Values estimated by a neural network for known or invented materials (not simulated directly)

When the In0.5Al0.5As–AlSb heterointerface, pseudomorphic on InP(001) is calculated with ML-HSE06 + spin-orbit coupling (remark: this method failed a lab check), the barrier height for electrons going from the first layer to the second layer is 0.4 eV. We ran ML-HSE06 + spin-orbit coupling on the GaAs0.4375P0.5625–Al0.875Ga0.125As0.125Sb0.875 heterointerface, pseudomorphic on GaP(110) (remark: this method failed a lab check) and found that its barrier height for electrons going from the first layer to the second layer is -0.7 eV.